Estimates for ideal, clean interfaces

crystal	theory	remark	work of separation [J m-2]
P6<sub>3</sub>/mmc C(0001)/Pnma IrSi(101)	surrogate r2SCAN+rVV10	-	0.4
I4<sub>1</sub>/amd MoB(001)/P6<sub>3</sub>/mmc Ti<sub>3</sub>SiC<sub>2</sub>(10-12)	surrogate r2SCAN+rVV10	-	4.3
I4<sub>1</sub>md NbAs(101)/F-43m TiCoSb(110)	surrogate r2SCAN+rVV10	this method failed a lab check: work of separation	2.7
R-3m Y<sub>2</sub>C(0001)/P-3m1 SiTe<sub>2</sub>(0001)	surrogate r2SCAN+rVV10	-	3
P4/nmm Bi<sub>2</sub>OS<sub>2</sub>(001)/Pmn2<sub>1</sub> Te<sub>2</sub>SO<sub>7</sub>(010)	surrogate r2SCAN+rVV10	-	0.2
I4/mmm Ca4As2O(101) on P42/mnm ZnF2(110)	surrogate r2SCAN+rVV10	-	1.3
P6<sub>3</sub>/mmc Re(0001)/I-42d CuGaTe<sub>2</sub>(110)	surrogate r2SCAN+rVV10	this method failed a lab check: work of separation	2.2
Pmmn RuB<sub>2</sub>(001)/R-3m Y<sub>2</sub>C(0001)	surrogate r2SCAN+rVV10	-	3.1
I4mm Pb<sub>2</sub>ZrTiO<sub>6</sub>(100) [perovskite (110)]/Fd-3m ZnAl<sub>2</sub>O<sub>4</sub>(110)	surrogate r2SCAN+rVV10	-	2.9
Pm-3n V<sub>3</sub>Sb(110)/Fm-3m Au(110)	surrogate r2SCAN+rVV10	-	4.5
Fm-3m Cu(100)/Fm-3m Mg<sub>2</sub>Sn(110)	surrogate r2SCAN+rVV10	this method failed a lab check: work of separation	2
Fm-3m Na<sub>2</sub>S(111)/R-3c AlF<sub>3</sub>(0001)	surrogate r2SCAN+rVV10	-	1